Predictions of a model fitted to DFT for known or invented materials (not calculations)

Calculations on MoSi$_2$(110) [I4/mmm]/GeO$_2$(101) [P4$_2$/mnm] with ML-r2SCAN+rVV10 (remark: this method failed a lab check) yield an interfacial work of separation of 2.08 J m-2.